Estimated by a model fitted to DFT

According to ML-r2SCAN+rVV10, rock-salt InTe(111) on top of rhombohedral Sb(0001) has a work of separation of 0.7 J/m². According to ML-r2SCAN+rVV10, cubic ScPd3(100) on top of rhombohedral BaTiO3(11-20) (remark: this method failed a lab check: work of separation) has a work of separation of 1.6 J/m². At the ML-r2SCAN+rVV10 level, fcc Cu(100) on top of rhombohedral NaHoS2(10-14) (remark: this method failed a lab check: work of separation) shows a work of separation of 1.2 J/m². According to ML-r2SCAN+rVV10, Fm-3m Co(111) on P21/m PbTi3O7(100) (remark: this method failed a lab check: work of separation) has a work of separation of 0.8 J/m². According to ML-r2SCAN+rVV10, Im-3m Li(110) on C2/c Cu6Sn5(001) has a work of separation of 2 J/m². At the ML-r2SCAN+rVV10 level, tetragonal Zr3Te(110) on top of trigonal Cs2PtC2(10-10) (remark: this method failed a lab check: work of separation) shows a work of separation of 0.5 J/m². According to ML-r2SCAN+rVV10, fcc Pt(111) on top of fcc Co(110) has a work of separation of 4.8 J/m². According to ML-r2SCAN+rVV10, rhombohedral CuGaO2(01-12) on top of cubic SnF3(110) has a work of separation of 0.6 J/m². At the ML-r2SCAN+rVV10 level, trigonal SiTe2(0001) on top of cubic BP(111)B (remark: this method failed a lab check: work of separation) shows a work of separation of 0.7 J/m². At the ML-r2SCAN+rVV10 level, C15 YNi2(100) on top of tetragonal HfSiS(001) shows a work of separation of 2 J/m². At the ML-r2SCAN+rVV10 level, orthorhombic V2B3(010) on top of cubic LaPd3(100) shows a work of separation of 4.9 J/m². At the ML-r2SCAN+rVV10 level, tetragonal TiAlN2(001) [rock salt (100)] on top of hexagonal YCuO2(11-22) (remark: this method failed a lab check: work of separation) shows a work of separation of 2 J/m².